These calculated values have been blurred a little, so none is exact

{"formula": "HfO2", "sg": "Pca21", "case": "Y_Hf-V_O pair", "xc": "approximate HSE06", "binding energy when E_F lies at mid-gap [eV]": 0.87}